Estimated by a model fitted to DFT

film of cubic YZn(111) on hexagonal NbSi2(0001) | ML-predicted r2SCAN+rVV10 | work of separation per unit area: 3.17 J/m^2
film of monoclinic CuAl(001) on cubic NaBr(110) | ML-predicted r2SCAN+rVV10 (remark: this method failed a lab check: work of separation) | work of separation per unit area: 0.7 J/m^2
film of cubic Rb2Se(110) on cubic KTaO3(110) | ML-predicted r2SCAN+rVV10 | work of separation per unit area: 0.78 J/m^2
film of rhombohedral MoB2(01-12) on rhombohedral NiCl2(0001) | ML-predicted r2SCAN+rVV10 (remark: this method failed a lab check: work of separation) | work of separation per unit area: 0.68 J/m^2
film of cubic InAs(110) on cubic Li2Se(110) | ML-predicted r2SCAN+rVV10 | work of separation per unit area: 0.99 J/m^2
Fm-3m Xe(100) on P63mc AlN(10-10) | ML-predicted r2SCAN+rVV10 | work of separation per unit area: 0.23 J/m^2
film of cubic SrHg(111) on antifluorite Li2O(111) | ML-predicted r2SCAN+rVV10 (remark: this method failed a lab check: work of separation) | work of separation per unit area: 0.47 J/m^2
film of trigonal La2O2Se(0001) on trigonal SrMg2N2(10-11) | ML-predicted r2SCAN+rVV10 | work of separation per unit area: 0.75 J/m^2
film of cubic YH2(111) on tetragonal CoPt(001) | ML-predicted r2SCAN+rVV10 | work of separation per unit area: 2.95 J/m^2
film of orthorhombic IrSi(101) on hexagonal CaTa4O11(10-12) | ML-predicted r2SCAN+rVV10 (remark: this method failed a lab check: work of separation) | work of separation per unit area: 1.79 J/m^2
Cmc21 K2Se3(100) on P21/m HfSe3(10-1) | ML-predicted r2SCAN+rVV10 | work of separation per unit area: 0.36 J/m^2
film of bcc W(100) on CsCl-type TmTl(111) | ML-predicted r2SCAN+rVV10 | work of separation per unit area: 3.21 J/m^2
Cu(111)/antifluorite-structured Na2O(111) stack | ML-predicted r2SCAN+rVV10 (remark: this method failed a lab check: a work of adhesion's change between two substrates) | interface separation energy: 0.6 J/m^2
film of orthorhombic MoO3(100) on orthorhombic InPO4(011) | ML-predicted r2SCAN+rVV10 | work of separation per unit area: 0.25 J/m^2
film of cubic Fe(110) on orthorhombic Y3Ge5(001) | ML-predicted r2SCAN+rVV10 | work of separation per unit area: 2.88 J/m^2
film of rhombohedral Bi3Se4(0001) on A15 Nb3Te(111) | ML-predicted r2SCAN+rVV10 | work of separation per unit area: 2.87 J/m^2
film of TaN(11-20) [P-6m2] on cubic Fe(100) | ML-predicted r2SCAN+rVV10 | work of separation per unit area: 4.3 J/m^2
film of tetragonal Pt3Ge(101) on bcc Ta(110) | ML-predicted r2SCAN+rVV10 | work of separation per unit area: 5.06 J/m^2
P63/mmc AgAlO2(10-10) on P-4m2 AlInP2(100) [zincblende (110)] | ML-predicted r2SCAN+rVV10 | work of separation per unit area: 1.06 J/m^2
P-62m Pd2Si(11-21) on P4/mmm MnPt(101) | ML-predicted r2SCAN+rVV10 | work of separation per unit area: 3.07 J/m^2
film of C15 NdPt2(110) on cubic Li3Sb(110) | ML-predicted r2SCAN+rVV10 (remark: this method failed a lab check: work of separation) | work of separation per unit area: 1.86 J/m^2
film of fcc Ag(111) on rhombohedral CsGeI3(11-20) | ML-predicted r2SCAN+rVV10 (remark: this method failed a lab check: work of separation) | work of separation per unit area: 0.39 J/m^2
film of tetragonal Ti3Ge(101) on monoclinic MoO2(100) | ML-predicted r2SCAN+rVV10 | work of separation per unit area: 3.29 J/m^2
film of cubic Fe(110) on C49 ZrSi2(021) | ML-predicted r2SCAN+rVV10 | work of separation per unit area: 3.68 J/m^2
film of cubic CdF2(111) on trigonal Ag2BaS2(0001) | ML-predicted r2SCAN+rVV10 | work of separation per unit area: 0.48 J/m^2
Fm-3m ThP(100) on P63/mmc AuSn(10-10) | ML-predicted r2SCAN+rVV10 | work of separation per unit area: 1.39 J/m^2
film of trigonal GeO2(01-11) on wurtz-stannite Cu2ZnSiS4(010) | ML-predicted r2SCAN+rVV10 | work of separation per unit area: 0.77 J/m^2
film of AuCu3-type TmIn3(111) on tetragonal Fe2B(211) | ML-predicted r2SCAN+rVV10 | work of separation per unit area: 2.59 J/m^2
film of rhombohedral LiPb(10-11) on cubic LaPb3(100) | ML-predicted r2SCAN+rVV10 | work of separation per unit area: 1.39 J/m^2
CuPd(110)/δ-MoN-structured MoN(10−10) stack | ML-predicted r2SCAN+rVV10 (remark: this method has passed no lab check, and failed one on pairs that react) | interface separation energy: 2.52 J/m^2
Immm Ti3B4(001) on Fm-3m PtIn2(111) | ML-predicted r2SCAN+rVV10 | work of separation per unit area: 2.19 J/m^2
film of B2 VTc(110) on cubic SrTiO3(100) | ML-predicted r2SCAN+rVV10 (remark: this method failed a lab check: work of separation) | work of separation per unit area: 2.24 J/m^2